1. SrHfVS3 (Cmcm): ML-r2SCAN speed of sound (longitudinal) 4.8 km s⁻¹
2. SnGa2Co2 (P-3m1, No. 164): ML-r2SCAN speed of sound (longitudinal) 5.1 km s⁻¹
3. Pt9Ba2Ge (P4/mmm, No. 123): ML-r2SCAN speed of sound (longitudinal) 3.6 km s⁻¹
4. TaSe2Ni9 (P4/mmm): ML-r2SCAN speed of sound (longitudinal) 5.0 km s⁻¹